Machine-learning estimates for materials that may not exist (not calculations)

crystal  symmetry  system  functional  result
Cs₃Sc₂Cl₉  No. 167  -  ML-r²SCAN+rVV10 shifted to the HSE06 gap  RI at 589 nm (along c) 1.8
Ga5Fe3Ni2O14  R-3  -  ML-r²SCAN+U  spacing of the two lowest conduction bands in the spin channel of the CBM 0.0 eV
NaAsIrF₇  No. 63  -  ML-r²SCAN+rVV10  vibrational Helmholtz free energy at 200 K 35 meV per atom
film of tetragonal BaCu₂O₂(001) on cubic InP(100), lattice match 2  -  -  ML-r²SCAN+rVV10  interfacial dipole shift -1.7 eV
Ta₂Ni₂InGa  No. 217  -  ML-r2SCAN  intensity of the strongest IR band 1160 km/mol
C₉H₁₄V₂O₆  No. 4  -  ML-r2SCAN  r²SCAN bandgap excluding SOC 2.2 eV
K₂Mn₂SbAs₃O₁₄  No. 2  -  ML-r2SCAN  density-of-states mass md* for holes 6 m_e
ordered Hg₀.₅Zn₀.₅Se  No. 33  -  ML-r²SCAN+rVV10  vibrational Helmholtz free energy at 298 K -54 meV per atom
VOF₃  No. 7  at 300 K  ML-r²SCAN+rVV10  lattice contribution to the thermal diffusivity 0.7 mm²/s
Mn(GeO3)(SO4)  P21/m  -  ML-r²SCAN+U+rVV10 shifted to the HSE06 gap  long-wavelength birefringence 0.17
Ac₂Sc₉BiS₁₈  No. 216  -  ML-r2SCAN  average sound velocity 2.8 km s⁻¹
HfTaSn₄  No. 119  -  ML-r2SCAN  R at λ = 650 nm 54 %